# Properties predicted by machine learning for materials that may not exist

[ML-r2SCAN+rVV10] AgRhMg₂Sb₂ in I4̄2d: shear modulus μ = 32.3 GPa
[ML-r2SCAN with HSE06 band edges] SnCu₂F₈ in C2/m, fluorine vacancy defect, defect formation energy minimized over growth conditions (remark: further charges may be stable): formation energy with the Fermi level at midgap = 0.46 eV